Estimates for ideal, clean interfaces

I41md TaAs(001) on Imm2 SrSi6N8(100)
functional: surrogate r²SCAN+rVV10
remark: this method failed a lab check: work of separation
W_sep: 3.68 J m-2

Ti (0001)/Al (100)
functional: surrogate r²SCAN+rVV10
W_sep: 3.76 J m-2

C2/m Ni3Sn4(100) on P6/mmm TiB2(0001)
functional: surrogate r²SCAN+rVV10
W_sep: 4.03 J m-2

TaN (10-11) (P-62m)/MgF2 (100)
functional: surrogate r²SCAN+rVV10
remark: this method failed a lab check: work of separation
W_sep: 0.94 J m-2

HoTe (100)/AgBr (100)
functional: surrogate r²SCAN+rVV10
remark: this method failed a lab check: work of separation
W_sep: 0.8 J m-2

Hf5Si3 (0001)/GaGeTe (0001)
functional: surrogate r²SCAN+rVV10
remark: this method failed a lab check: work of separation
W_sep: 1.81 J m-2

NbSb2 (20-1)/GaS (0001)
functional: surrogate r²SCAN+rVV10
remark: this method failed a lab check: work of separation
W_sep: 0.25 J m-2

Pm-3m AuZn(110) on P42/n Hf3Ge(110)
functional: surrogate r²SCAN+rVV10
W_sep: 3.86 J m-2

R-3m Ti8C5(01-12) on Pnma Nb2C(100)
functional: surrogate r²SCAN+rVV10
W_sep: 2.91 J m-2

Cmcm HfGe2(010) on I41/amd Mo2N(001)
functional: surrogate r²SCAN+rVV10
W_sep: 3.07 J m-2

C2/m TaAs2(10-1) on P63/mmc Er(0001)
functional: surrogate r²SCAN+rVV10
W_sep: 3.03 J m-2

TaB2 (0001)/Cu3Sn (001)
functional: surrogate r²SCAN+rVV10
W_sep: 3.7 J m-2

WB2 (0001)/BaCu4S3 (010)
functional: surrogate r²SCAN+rVV10
remark: this method failed a lab check: work of separation
W_sep: 0.69 J m-2

CuAu3 (100)/Hf3AlN (001)
functional: surrogate r²SCAN+rVV10
W_sep: 3.72 J m-2

MoC (10-10)/W2C (101)
functional: surrogate r²SCAN+rVV10
W_sep: 5.25 J m-2

Co2MnAl (110)/SrRuO3 (100)
functional: surrogate r²SCAN+rVV10
W_sep: 3.09 J m-2

NaBiO3 (0001)/AlAs (110)
functional: surrogate r²SCAN+rVV10
W_sep: 0.76 J m-2

BP (110)/LaFeO3 (100)
functional: surrogate r²SCAN+rVV10
W_sep: 2.03 J m-2

CoPt (100)/Cd (0001)
functional: surrogate r²SCAN+rVV10
W_sep: 2.65 J m-2

NiB (111)/SrHg (110)
functional: surrogate r²SCAN+rVV10
W_sep: 2.13 J m-2

Os (0001)/NaBiO3 (0001)
functional: surrogate r²SCAN+rVV10
remark: this method failed a lab check: work of separation
W_sep: 3.65 J m-2

HfGe2 (010)/PdCoO2 (01-12)
functional: surrogate r²SCAN+rVV10
W_sep: 2.97 J m-2

bcc W (110)/ZrSiO4 (110)
functional: surrogate r²SCAN+rVV10
remark: this method failed a lab check: work of separation
W_sep: 1.46 J m-2

Cmc21 Rb2Se3(110) on R-3m CdCl2(0001)
functional: surrogate r²SCAN+rVV10
W_sep: 0.22 J m-2

I4/mmm Ba2ZrS4(001) on P42/ncm AuI(001)
functional: surrogate r²SCAN+rVV10
W_sep: 0.28 J m-2

LaPd3 (110)/Ag (111)
functional: surrogate r²SCAN+rVV10
W_sep: 2.47 J m-2

Tb (0001)/YZn (111)
functional: surrogate r²SCAN+rVV10
W_sep: 2.56 J m-2

Fm-3m ZrC(100) on Cmcm ScGe(010)
functional: surrogate r²SCAN+rVV10
W_sep: 1.84 J m-2

Ba3In2O6 (001)/AlO2H (100)
functional: surrogate r²SCAN+rVV10
W_sep: 0.82 J m-2

monoclinic Ga2O3 (100)/AgBr (110)
functional: surrogate r²SCAN+rVV10
W_sep: 0.49 J m-2

Fm-3m HgPo(100) on Fm-3m MgO(100)
functional: surrogate r²SCAN+rVV10
remark: this method failed a lab check: work of separation
W_sep: 0.49 J m-2

BaAu2O4 (112)/BaHBr (001)
functional: surrogate r²SCAN+rVV10
W_sep: 0.97 J m-2